Estimates from a network trained on simulations for known or invented materials

[ML-r2SCAN+rVV10] Rb2Y2SeO3 in #1: mh = 1.87 mₑ
[ML-r2SCAN+rVV10] Ba2Ca2Br6O in #186: mh = 3.7 mₑ